The following values are all machine-learning estimates of the named functional's results, rather than calculations or measurements. Some random noise has been added.

Method: ML-estimated DFT (r2SCAN); property: bulk-to-interface segregation energy; structure: an interstitial O atom at the plane of contact between LaS and Ge(100) (remark: an idealized interface); value: about -2.55 eV.
For a single Se atom replacing Si at the interface of Si(110) with an overlayer of Er₃Si₅ (remark: an idealized interface), the best-site segregation energy (interface minus semiconductor interior) expected from ML-estimated DFT (r2SCAN) is about -4.5 eV.
Estimated interface segregation energy for an extra vanadium atom between lattice sites at the Ta₃Sn (relaxed from COD 4123983)/Si(110) interface (remark: an idealized interface) (ML-estimated DFT (r2SCAN)): -2.7 eV.
Density functional theory with ML-estimated DFT (r2SCAN) puts the segregation energy (dopant energy at the best interface site minus that inside the semiconductor) for amorphous Hf₀.₇Ga₀.₃O₁.₈₅ on SiGe₃(001) with one C atom in place of a host Si atom at the interface (remark: an idealized interface; a learned potential made the glass) at -1.2 eV.
For interstitial Ni located at the Si(100)/Cr₃Si boundary (remark: an idealized interface), the solute segregation energy (energy with the dopant at its preferred interface site less that with it in the semiconductor) at the ML-estimated DFT (r2SCAN) level of theory is -2.2 eV.
Estimated segregation energy (final minus initial energy as the dopant leaves the semiconductor interior for the best interface site) for one Bi atom in place of a host Si atom at the interface of Si(100) with an overlayer of amorphous Sc₀.₉Al₀.₁O₁.₅ (remark: an idealized interface; a learned potential made the glass) (ML-estimated DFT (r2SCAN)): 0.0 eV.
At the ML-estimated DFT (r2SCAN) level, the dopant segregation energy (best interface site relative to the semiconductor interior, negative if the interface is preferred) for C at a site normally held by Si located at the Si(111)/ScNi₂Ga boundary (remark: an idealized interface) is -0.1 eV.
Our ML-estimated DFT (r2SCAN) estimate of the interfacial segregation energy for the NiGe/SiGe(100) interface with Sn at a site normally held by Si (remark: an idealized interface) is -0.47 eV.
Q: What is the ML-estimated DFT (r2SCAN) interfacial segregation energy for the Rh₂Sn/Ge(100) interface with a substitutional Mg atom (remark: an idealized interface)? A: -1.84 eV.
Estimated best-site segregation energy (interface minus semiconductor interior) for an extra Ag atom between lattice sites in the interfacial region of EuSi₂/Si(100) (remark: an idealized interface) (ML-estimated DFT (r2SCAN)): -3.0 eV.
With ML-estimated DFT (r2SCAN), the segregation energy (final minus initial energy as the dopant leaves the semiconductor interior for the best interface site) for a single Na interstitial at the junction of Nb₃Sn and Si(100) (remark: an idealized interface) is -2.3 eV.
Density functional theory with ML-estimated DFT (r2SCAN) puts the interfacial segregation energy (energy at the preferred interface site, taking the semiconductor interior as zero) for interstitial Cl placed at the Pt₂Si (ThH2 type)-on-SiGe(100) interface (remark: an idealized interface) at about -3.0 eV.
ML-estimated DFT (r2SCAN) puts the dopant segregation energy (best interface site relative to the semiconductor interior, negative if the interface is preferred) for Nb at an interstitial site at the interface between CuAl (relaxed from COD 9017528) and Si(111) (remark: an idealized interface) at about -2.6 eV.
What does ML-estimated DFT (r2SCAN) give for the interfacial segregation energy (energy at the preferred interface site, taking the semiconductor interior as zero) of one Na atom in an interstitial position at the plane of contact between ZrGe and SiGe(110) (remark: an idealized interface)? -0.9 eV.
The ML-estimated DFT (r2SCAN) functional places the dopant segregation energy (positive if the dopant prefers the semiconductor interior to every interface site) for a single Te atom replacing Si at the buried interface of amorphous HfO₂-covered Si(100) (remark: an idealized interface; a learned potential made the glass) at -0.37 eV.
The segregation energy (energy change on moving the dopant from inside the semiconductor to its most stable interface site) for a single F interstitial sitting between the IrSi film and the Si(110) surface (remark: an idealized interface), according to ML-estimated DFT (r2SCAN), is about -1.6 eV.
Modelling Be occupying one Si site at the boundary between Si(110) and a film of Nb (remark: an idealized interface) with ML-estimated DFT (r2SCAN), one finds that the segregation energy is -2.49 eV.
Our ML-estimated DFT (r2SCAN) estimate of the interface segregation energy (referenced to the dopant inside the semiconductor, negative if the best interface site attracts it) for Al at a site normally held by Si at the interface of Os on Si(100) (remark: an idealized interface) is about -2.0 eV.
